Estimated by a model fitted to DFT

α-quartz SiO2, first-neighbour pair formed by the As_Si substitutional defect and Ba at a site normally held by Si by ML-estimated HSE06 (remark: shallow levels aren't counted) => ε(-1/-2) − E_V 6.35 eV
monoclinic HfO2, Sr on Hf's site next to interstitial Ni by ML-predicted HSE06 (remark: shallow levels aren't counted) => transition level above valence band (-1/-2) 3.76 eV
zinc-blende InP, F on P's site next to Si on In's site by ML-HSE06 (remark: shallow levels aren't counted) => ε(+3/+1) above the valence band maximum 0.56 eV
bulk hexagonal BN, Ti_B-Co_i pair by ML-predicted HSE06 (remark: shallow levels aren't counted) => +1/0 level, VBM-referenced 3.2 eV